{"formula": "In0.44Sn0.4Ga0.16O1.7 glass", "xc": "ML-r2SCAN+rVV10", "remark": "a learned potential made the glass", "density [g/cm³]": 6.56}